ML-r²SCAN gives the Sc3NiAlS7 (10-10) surface in P6_3, no. 173 a directionally averaged tensile surface stress of 0.6 N/m.
ML-r²SCAN predicts that the Pd2C3S3 (110) surface in P-1, no. 2 has a directionally averaged tensile surface stress of 0.2 N/m.
ML-r²SCAN gives the (001) surface of BiPtSb in Pnma a directionally averaged tensile surface stress of 0.3 N/m.
ML-r²SCAN gives the Ca3MgPtO6 (012) surface in P2_1/m, no. 11 a directionally averaged tensile surface stress of 1.0 N/m.